Surrogate-model predictions

crystal; symmetry; system; theory; remark; result
θ-alumina; -; Sb–As defect pair (Sb_{Al}–As_{O}); ML-HSE06; shallow levels aren't counted; E_CBM - E(3+/2+) 5.56 eV
hexagonal lanthanum oxide; P-3m1, trigonal; vacancy–Mo defect pair (V_{La}–Mo_{La}); ML-predicted HSE06; -; E_bind for Mo_{La}′′ + V_{La}′′′ ⇌ (Mo_{La}-V_{La})′′′′′ (positive = bound) -0.59 eV
2H-MoS2; P63/mmc; C on Mo's site next to interstitial Li; estimated HSE06; -; E_bind for C_{Mo}′ + Li_{i}• ⇌ (C_{Mo}-Li_{i})× (positive = bound) 0.89 eV
rhombohedral lanthanum aluminate; R-3c, rhombohedral; diffusion of interstitial Ca, q=+2; ML-predicted HSE06; -; migration barrier 1.42 eV
cubic BAs; -; Cu on B's site next to Si on B's site; ML-HSE06; -; E_bind for Cu_{B}× + Si_{B}• ⇌ (Cu_{B}-Si_{B})• (positive = bound) 0.21 eV
wurtzite AlN; P63mc; C on Al's site next to Mg on Al's site; ML-estimated HSE06; -; E_bind for neutral pair from neutral constituents (positive = bound) 4.29 eV
iridium (Ir); -; vacancy-assisted diffusion of substitutional Hf on Ir sites; ML-predicted r2SCAN; -; migration barrier 2.53 eV
quartz (silica); P3221, trigonal; Re–C defect pair (Re_{Si}–C_{Si}); surrogate HSE06; -; E_bind for C_{Si}× + Re_{Si}′ + e⁻ ⇌ (C_{Si}-Re_{Si})′′ (positive = bound) 1.68 eV